At the ML-r²SCAN+rVV10 with HSE06 band edges level, Pnma NdScO3(100) on R-3m AgInO2(01-12), fit 2 (remark: 4f levels left out) shows a valence band step from AgInO₂ to NdScO₃ of -1.06 eV. At the ML-r²SCAN+rVV10 with HSE06 band edges level, the cubic LiF(100)/monoclinic ScAl₃N₄(010) [wurtzite (11-20)] heterointerface shows a valence band step from ScAl₃N₄ to LiF of -4.53 eV. According to ML-r²SCAN+rVV10 with HSE06 band edges, the orthorhombic YCuS₂(100)/rhombohedral YOF(0001) heterointerface has a valence band step from YOF to YCuS₂ of 2.63 eV. At the ML-r²SCAN+rVV10 with HSE06 band edges level, the cubic Rb₂PbCl₆(111)/cubic Si(100) heterointerface shows a valence band step from Si to Rb₂PbCl₆ of -1.91 eV.